Rough figures, taken from calculations and perturbed at random

Task: estimate the approximate HSE06 result for a complex of a B dopant on a Si site and a Hf dopant on a Si site in quartz (silicon dioxide) (P3221, no. 154).
Answer: acceptor ionization energy (0/−) 2.5 eV